Machine-learning estimates, not calculations

{"formula": "wurtzite GaN", "case": "substitutional Cd on the Ga site with an interstitial N atom as its nearest neighbour", "xc": "surrogate HSE06", "stabilization energy of the pair in Cd_Ga(0) + N_i(+2) → Cd_Ga–N_i(+2) [eV]": 1.79}
{"formula": "bulk hexagonal BN", "case": "Ti on B's site next to interstitial F", "xc": "surrogate HSE06", "remark": "shallow levels aren't counted", "thermodynamic -1/-2 level above the valence band [eV]": 5.44}